Estimated by a model fitted to DFT

Cu₃Al(100) [Pmmn] on top of YSi(111) [Cmcm]
functional: ML-r2SCAN+rVV10
work of separation: 2.34 J/m²